Surrogate-model predictions

Calculations on Im-3m Cs(100) on Fm-3m HoS(100) with estimated r²SCAN+rVV10 yield an interface separation energy of 0.47 J m⁻².